ML estimates for real and hypothetical materials (not simulated directly)

Q: What does ML-DFT (r2SCAN) give for the (1 2 2) Ir13Mn3 surface [#38]?
A: The surface energy is 2.52 J/m².

Task: estimate the ML-r2SCAN with hybrid band edges result for monolayer WSe2 with an a-Y2Se3 overlayer (remark: a learned potential made the glass; this method failed a lab check).
Answer: CBO (Y2Se3 relative to WSe2) 1.25 eV

Q: What does ML-DFT (r2SCAN) give for the Bi3Pt/a-HfSiO4 interface (remark: a learned potential made the glass; this method failed a lab check)?
A: The effective workfunction Φ_eff is 4.40 eV.

Task: estimate the ML-DFT (r2SCAN) result for Re in the Cu matrix (T = 500 K).
Answer: grain boundary segregation free energy -0.26 eV

Task: estimate the ML-r2SCAN+rVV10 with HSE06 band edges result for tetragonal PbTiO3(210) with a tetragonal MgF2(110) overlayer.
Answer: VBO (MgF2 relative to PbTiO3) -4.26 eV

Task: estimate the ML-DFT (r2SCAN) result for IrMgF6 [P312].
Answer: effective mass of electrons 23.9 m_0

Task: estimate the ML-r2SCAN+U+rVV10 result for Cs4MnCl6 [P4/mnc].
Answer: estimated band-gap energy 4.54 eV

Q: What does ML-DFT (r2SCAN) give for a neutral vacant carbon site in Zn15TiDyC5N6 [#166] (C-rich chemical potentials)?
A: The ΔEf is 0.04 eV.

Task: estimate the ML-DFT (r2SCAN) result for the (0 1 1) Nd6Si2Ni6BIr4 surface [#74].
Answer: vacuum work function 2.96 eV

Task: estimate the ML-r2SCAN+rVV10 result for Pt(001) in contact with Ta-ended tungsten carbide-type TaN(0001) (remark: this method failed a lab check).
Answer: work of interfacial separation per unit area 6.49 J/m²

Q: What does ML-r2SCAN+rVV10 with HSE06 band edges give for cubic BeSe(100) with a zircon-type HfSiO4(110) overlayer, lattice match 2?
A: The VBO (HfSiO4 relative to BeSe) is -4.50 eV.

Task: estimate the ML-DFT-PBEsol result for Ga2Nb3MnLu6 [#5].
Answer: bulk resistivity at room temperature 141 micro-ohm cm